Machine-learning estimates, not calculations

| Compound | Method | Work of separation [J/m²] |
|---|---|---|
| antiperovskite K3AuO(110) deposited on ferroelectric orthorhombic ZrO2(110) | surrogate r²SCAN+rVV10 | 1.09 |